Formula	Space group	Functional	Result
Rh7InTi2Hf14Ba8	P3m1	ML-DFT (r2SCAN)	Drude plasma frequency 1.94 eV
Ga8Zn2Cu	C2/m	ML-DFT (r2SCAN)	Drude plasma frequency 6.98 eV
Mo3O2Po4	C2/m	ML-r2SCAN+rVV10	Drude plasma frequency 2.35 eV
TiMn5Mg6	Cmm2	ML-DFT (r2SCAN)	Drude plasma frequency 2.44 eV
WTa3NS	P4mm	ML-DFT (r2SCAN)	unscreened plasma frequency ω_p from the r²SCAN functional 4.17 eV
Pd4Ni2Sc3	Pnma	ML-DFT (r2SCAN)	Drude plasma frequency 2.85 eV
PdZrAs5	P4/mmm	ML-DFT (r2SCAN)	Drude plasma frequency 4.93 eV
GaCu3Sc2	R-3m	ML-DFT (r2SCAN)	Drude plasma frequency 4.75 eV
Sc4GaGe7	I-4m2	ML-DFT (r2SCAN)	Drude plasma frequency 3.85 eV
Co5PdTe12	C2/m	ML-r2SCAN+rVV10	Drude plasma frequency 3.34 eV
Cd3Ag4Mg	Im-3m	ML-r2SCAN, from the Fermi surface	mean intraband plasma frequency 8.51 eV
Ag4MgBi2Ba	R-3m	ML-DFT (r2SCAN)	Drude plasma frequency 3.51 eV
Ag4CoNi	P2_1/c	ML-DFT (r2SCAN)	Drude plasma frequency 4.98 eV
SnV15	Pm-3m	an ML model of the bands' velocities (r2SCAN, with PBEsol's spin-orbit correction)	unscreened plasma frequency ω_p from the r²SCAN functional 3.66 eV
Sc4PdSnO	Cmcm	ML-DFT (r2SCAN)	Drude plasma frequency 1.42 eV
Ba2Ta4BWC4	P-4	ML-DFT (r2SCAN)	Drude plasma frequency 2.53 eV